Surrogate-model predictions

We ran ML-HSE06 on Mo_Si with a neighbouring V_Si in the +2 charge state in SiC (4H) and found that its migration barrier is 5.78 eV.

We ran ML-HSE06 on Cd on Hf's site next to F on O's site in monoclinic HfO2 (remark: shallow levels aren't counted) and found that its charge transition level (0/-1) below the conduction band minimum is 4.81 eV.